The following values are all machine-learning estimates of the named functional's results, rather than calculations or measurements. Some random noise has been added.

For reference, the ML-estimated HSE06 binding energy (cost of moving the two defects far apart, all species neutral) for a complex of one Se atom in place of a host Mo atom and the Bi_Mo substitutional defect at nearest-neighbour separation in monolayer MoTe2 is 0.83 eV.
The ML-estimated r2SCAN result for the relaxed work of separation (impurity left on the energetically preferred surface) of Ir(001) bonded to rock salt-type TiN(001) with Ti at an areal density of 5.0 nm^-2 in between (remark: not checked against measurements) is about 1.8 J/m².
The entry for YGa6 (relaxed from COD 1523759) on SiGe(001) with one C atom in place of a host Si atom at the interface (remark: an idealized interface) records the ML-estimated r2SCAN interface segregation energy as -0.7 eV.
Note on one Al atom in an interstitial position at the buried interface of V3Ir (relaxed from COD 1523683)-covered Ge(001) (remark: an idealized interface): dopant segregation energy (positive if the dopant prefers the semiconductor interior to every interface site) with ML-estimated r2SCAN is -3.1 eV.
The short answer is that the ML-estimated r2SCAN+rVV10 work of adhesion (energy per area to part the interface into relaxed surfaces, leaving the impurity where the energy is lower) for a film of Pt(111) on baddeleyite-type ZrO2(001) with 7.5e14 atoms/cm² of Cr at the interface (remark: this method failed a lab check: a work of adhesion's change between two substrates) is 1.95 J/m².
System: a pair of adjacent defects in SiGe (F-43m) comprising Sn substituting for Si and H at a site normally held by Si; functional: ML-estimated HSE06; binding energy (neutral pair relative to its separate neutral parts, positive if bound): 0.52 eV.
As for a single Mn interstitial trapped by the Sn3V complex in Ge (Fd-3m) (remark: all defects neutral), the interstitial-to-cluster binding energy with ML-estimated HSE06 comes out at 2.26 eV.
Using ML-estimated HSE06, we find that the defect-defect binding energy for the Ti_Mg substitutional defect and Ge on the Mg sublattice on neighbouring sites in MgO (Fm-3m) (remark: all defects neutral) is 1.5 eV.
We report the ML-estimated r2SCAN segregation energy for one Zn atom in an interstitial position at the boundary between SiGe(001) and a film of LaSi (remark: an idealized interface) as about -1.8 eV.
The entry for the 1NN complex of Mg on the Ge sublattice with Bi substituting for Ge in SiGe, ordered as zinc blende (the real alloy is random) (remark: all defects neutral) records the ML-estimated HSE06 defect-pair binding energy as 1.1 eV.
In ML-estimated HSE06, the association energy (energy released on pairing, with all species neutral) associated with one Mo atom in an interstitial position directly beside H at a site normally held by O in rhombohedral LaAlO3 is 3.8 eV.
Within ML-estimated HSE06, the pair binding energy for the O vacancy directly beside Sb substituting for Sc in Sc2O3 (Ia-3) (remark: all defects neutral) comes to 1.5 eV.
The neutral complex binding energy that ML-estimated HSE06 assigns to a single In atom replacing Ge and a single Al interstitial side by side in germanium is about 1.40 eV.
According to ML-estimated HSE06, the neutral binding energy (referenced to the two isolated neutral defects, positive if pairing is favoured) for the Bi-on-Ge substitution with an extra Ti atom between lattice sites as its nearest neighbour in Ge equals 0.3 eV.
